Surrogate-model predictions

Formula  Symmetry  System  Functional  Fixed-charge binding energy (q = 0) [eV]
rutile TiO2  P42/mnm  Mg_Ti substitution next to Na substituting for Ti  ML-predicted HSE06  0.8